About these data: all values are estimated by a machine-learned model of the named method and are neither calculated nor measured. Some random noise has been added.

For P on the Si sublattice at the boundary between Si(001) and a film of Ni3Ge (Cu3Au type) (remark: an idealized interface), we find the ML-predicted r2SCAN interfacial segregation energy to be about -0.5 eV.
With the ML-predicted HSE06 functional, the defect-pair binding energy (all species neutral, positive for attraction) for the first-neighbour pair formed by Cl occupying one O site and the Na-on-Si substitution in HfSiO4 works out to about 7.9 eV.
Within the ML-predicted r2SCAN+rVV10 approximation, the relaxed work of separation (impurity left on the energetically preferred surface) for Cr(110) on Pd2Si(10-11) (Fe2P structure) with Cl at an areal density of 7.0 nm^-2 trapped beneath the film (remark: this method has passed no lab check, and failed one on pairs that react) takes the value 0.6 J/m2.
Checked the ML-predicted r2SCAN relaxed interfacial work of separation for an interface holding N at a coverage of 1/3 ML between La(001) and wurtzite-type GaN(11-20) (remark: not checked against measurements) and got 2.2 J/m².
The ML-predicted r2SCAN value of the energy of segregation (dopant at the optimal interface site minus dopant in the semiconductor) for Cu at an interstitial site at the interface between ScCo and Si(110) (remark: an idealized interface) is -1.9 eV.
Here the segregation energy (negative when the best interface site is more stable than a site inside the semiconductor) for an interface between Mo3Si (A15) and Si(110) containing the Pt_i defect (remark: an idealized interface) is given by ML-predicted r2SCAN as about -3.46 eV.
Turning to Zr at an interstitial site at the boundary between Si(001) and a film of amorphous Ho2Si2O7 (remark: an idealized interface; a learned potential made the glass), the ML-predicted r2SCAN energy of segregation (dopant at the optimal interface site minus dopant in the semiconductor) amounts to -5.5 eV.
In the ML-predicted r2SCAN+rVV10 description of a film of Na(110) on N-ended TaN(11-21) (ε-TaN structure) with S at 1.62 monolayer coverage at the interface (remark: this method has passed no lab check, and failed one on pairs that react), the relaxed interfacial work of separation is 0.9 J/m2.
The ML-predicted HSE06 prediction for the binding energy (energy released when two neutral defects form a neutral pair) of a defect pair in zinc-blende GaAs with interstitial O next to a single F interstitial is about 0.9 eV.
We consider the first-neighbour pair formed by vanadium occupying one Si site and Li at an interstitial site in ZrSiO4, for which the ML-predicted HSE06 defect-pair binding energy (all species neutral, positive for attraction) is 0.6 eV.
For the nearest-neighbour configuration of the Ge-on-Mg substitution and one P atom in place of a host Mg atom in rock-salt MgO, ML-predicted HSE06 gives the binding energy (energy released when two neutral defects form a neutral pair) as 1.6 eV.
In this work, the relaxed work of separation for a film of Zr(0001) on Ti-ended TiB2(0001) (aluminium diboride structure) with H impurities at 1.4e15 cm⁻² at the interface (remark: not checked against measurements) at the ML-predicted r2SCAN level is 2.7 J/m².
Our ML-predicted HSE06 estimate of the pair binding energy (energy of the isolated neutral defects minus that of the neutral pair) for the 1NN complex of a single Ni atom replacing W with Se substituting for S in bulk 2H-WS2 is about 0.1 eV.
The ML-predicted HSE06 value of the defect binding energy (pair and separate parts all uncharged, positive means bound) for a defect pair in ZnO with a single As atom replacing O next to the Li interstitial is 1.7 eV.
We report the ML-predicted HSE06 binding energy (energy released when two neutral defects form a neutral pair) for Ge containing an extra Na atom between lattice sites and Hf at an interstitial site as nearest neighbours as 1.02 eV.
What does ML-predicted r2SCAN give for the interfacial work of separation of a film of In(101) on B-ended VB2(0001) (aluminium diboride structure) with a sheet density of 4.3e14 Cl atoms per cm² at the interface (remark: not checked against measurements)? about 0.9 J/m2.
For the interfacial segregation energy of the S_Si substitutional defect at the boundary between SiGe(110) and a film of Cu (fcc) (remark: an idealized interface), ML-predicted r2SCAN yields -2.16 eV.
The ML-predicted HSE06 pair stabilization energy (energy saved by combining two neutral defects into a neutral complex) for bixbyite Sc2O3 containing the P-on-O substitution and a single Y atom replacing Sc as nearest neighbours is -0.1 eV.
